Estimates, from a fitted model

For each compound: ML-estimated band gap [eV]; ML-estimated total thermal conductivity [W/(m K)]; ML-estimated melting point [K]; ML-estimated highest zone-center phonon frequency [THz]; ML-estimated linear thermal expansivity [10⁻⁶/K]
CoCsGe3Se8 = 1.77 0.85 1005 9.45 14
SrEr2Se4 = 2.32 1.64 1823 6.11 12
RhAgSe1.6S0.4 = 0.63 0.79 1192 9.13 11
Mg12Ge17(Ga4O29)2 = 5.37 4.57 1712 26.8 6.6
Tl6Cu0.97Mn0.03Te2O10 = 2.26 1.15 964 20.7 17
LiAg3TiSe4 = 1.71 0.63 1065 10.8 13
CuAl0.3Ga0.7Te2 (I-42d) = 1.46 3.82 1116 9.17 9
Hg0.95Cd0.05Bi2S4 = 1.30 0.67 938 9.20 15
Tl2CoCl4 (Cmmm) = 3.26 0.62 654 8.59 26
Li0.95GaAg0.05Ge2Se6 = 2.48 1.06 935 11.5 11
Cs2SrO2 (P212121) = 3.49 0.88 1161 10.3 22
La2SSe2 (Cmcm) = 2.21 1.64 1885 7.50 13
Ba2CeGaS5 = 2.61 0.93 1693 11.8 12
Mn0.96Mg0.04Se = 3.09 3.69 1586 6.86 6.9
FK3S11Ta2 = 2.23 0.94 839 16.8 27
Zn0.99Cd0.01Te = 2.26 9.4 1499 5.54 8
Ca2CN2 = 3.03 6.0 1439 55.4 13
Na2Ta3.6Nb0.4O11 = 3.86 2.08 1841 28.5 8
LiCdS4P = 3.31 1.70 1017 16.4 12
Na2Ga2TeSe3 (C2) = 2.45 1.21 986 8.18 18
Rb2Pt3Se0.3S3.7 = 1.75 1.73 1172 11.7 26
In6.8Ga0.2AlP8 = 1.70 10.2 1292 11.9 5.0
GeI1.84Cl0.16 = 2.43 0.73 529 6.26 29
Cu2GeSe1.96S1.04 = 1.16 1.35 976 10.7 10